Predictions of a model fitted to DFT for known or invented materials

crystal  symmetry  theory  remark  result
Nb2B3(010)/Ag2SeO4(001) interface  -  ML-r²SCAN+rVV10  this method failed a lab check  work of interfacial separation 4.41 J/m2
Zn2SeS  P3m1  ML-r²SCAN  -  bulk elastic modulus 70 GPa